Machine-learning estimates, not calculations

{"formula": "SiC", "sg": "P63mc", "case": "Co migration by the interstitial mechanism, 4H, charge 0", "xc": "ML-predicted r²SCAN", "migration barrier [eV]": 1.45}
{"formula": "tetragonal ZrO₂", "sg": "P4₂/nmc, no. 137", "case": "oxygen-vacancy-assisted migration of oxygen-site nitrogen, singly negative", "xc": "ML-estimated r²SCAN", "migration barrier [eV]": 2.31}